{"compound": "Li3ZnO2", "space_group": "P213", "method": "ML-DFT (r2SCAN)", "estimated Eg^SOC [eV]": 1.06}